Approximate values from a learned model for known or invented materials (not simulated directly):

InKSb4 in #62, (103) surface | ML-r2SCAN | surface energy 0.4 J m⁻²
RuRh4Pt7 in P-3m1, neutral Pt vacancy, Pt-rich | ML-r2SCAN | E_form 1.1 eV
InSiS3 homobilayer | ML-r2SCAN+rVV10 (remark: this method failed a lab check) | interfacial work of separation 0.24 J m⁻²
MgTa2O6 in I41/a | ML-r2SCAN (remark: without LO-TO splitting) | top zone-centre optical mode 879 cm⁻¹
Bi2Nd4Te2O7 in #181 | ML-r2SCAN | bulk modulus K 75 GPa
Rh5Pt2Fe3Sc2 in #12 | ML-r2SCAN | E_f -0.5 eV atom⁻¹
CuAs2BP4 in #121 | ML-HSE06+D3 | estimated band gap Eg 0.1 eV
Sn2GaGe in #122 | ML-r2SCAN+rVV10 | E_f 0.1 eV atom⁻¹
SrSn0.75Zr0.25O3/strontium stannate heterostructure, pseudomorphic on AgNbO3(001) | an ML model of a dielectric-dependent hybrid+SOC (remark: this method failed a lab check) | valence band offset ΔEv (positive if lower in SrSnO3) 0.1 eV
Mn16PdSr2 in #160, (0001) surface | ML-r2SCAN | surface energy 1.2 J m⁻²
SmMnSe2O6Cl in #2, at 300 K | ML-r2SCAN+U | lattice thermal conductivity κl in the absence of isotopic disorder 1.6 W m⁻¹ K⁻¹
Be14Zn3Se17 in R3 | ML-HSE06 | estimated band gap Eg 3.7 eV
Nb3In on diamond(111) | ML-r2SCAN | interfacial energy σ 3.0 J m⁻²
KSb2 in #12, substitutional O impurity at the Sb site (O_{Sb}) | ML-r2SCAN+rVV10 with HSE06 band edges (remark: further charges may be stable) | acceptor level (−/0) above Ev 0.1 eV
Ta3S4 in P63/m, (0001) surface | ML-r2SCAN | surface energy 0.9 J m⁻²
amorphous As34Si8Ge11Te28Se19 | ML-r2SCAN+D3 (remark: a learned potential made the glass) | ΔE_form 0.0 eV atom⁻¹
Zn18NbMo17N36 in P-6m2 | ML-r2SCAN | bulk modulus K 267 GPa
melt-quenched amorphous Zr81N12Zn7 (ρ = 2.483 g/cm³) | ML-r2SCAN (remark: a learned potential made the glass) | DC dielectric constant 18
Rh3SrP2 in #12 | ML-r2SCAN | estimated band gap Eg 0.0 eV
monoclinic magnesium metavanadate (001)/rhombohedral sodium azide (01-12) heterojunction | ML-r2SCAN+rVV10 with HSE06 band edges | valence band offset ΔEv (positive if lower in NaN3) -1.2 eV
orthorhombic Y3GaO6 (110) on top of monoclinic BaO2H2 (10-1) | ML-r2SCAN+rVV10 (remark: this method failed a lab check) | separation work 1.3 J m⁻²
cubic rubidium chloride (100) on top of cubic barium zirconate (100), lattice match 3 | ML-r2SCAN+rVV10 (remark: this method failed a lab check) | separation work 0.7 J m⁻²
Li4Al2Ti5Nb4O25 in P63mc | ML-r2SCAN and HSE06 | ε(0) 33
skutterudite IrAs3, substitutional Se impurity at the As site (Se_{As}) | ML-r2SCAN with HSE06 band edges (remark: further charges may be stable) | donor level (0/+) above Ev 0.2 eV
PbInRbF6 in #149 | ML-r2SCAN | hole effective mass mp* 8 m_0
C16H14Ge7 in #2 | ML-HSE06 | estimated band gap Eg 3.5 eV
YLa6Si3O12 in #2, substitutional P impurity at the Si site (P_{Si}) | ML-r2SCAN with HSE06 band edges (remark: further charges may be stable) | acceptor level (−/0) above Ev 1.0 eV
LaSeF in #194, substitutional Mg impurity at the La site (Mg_{La}) | ML-HSE06 (remark: further charges may be stable) | acceptor level (−/0) above Ev 0.3 eV
BaMg2Ti2O7 in Imm2 | ML-r2SCAN | conduction-band effective mass 2.4 m_0
SnGeVH3O3 homobilayer | ML-r2SCAN+rVV10 (remark: this method failed a lab check) | interfacial work of separation 0.40 J m⁻²
monoclinic niobium triselenide (001)/cubic copper vanadium selenide (100) stack | ML-r2SCAN+rVV10 with HSE06 band edges (remark: this method failed a lab check) | n-type Schottky barrier height 1.1 eV
AgCsSe in #63 | ML-r2SCAN+rVV10 | hole effective mass mp* 1.0 m_0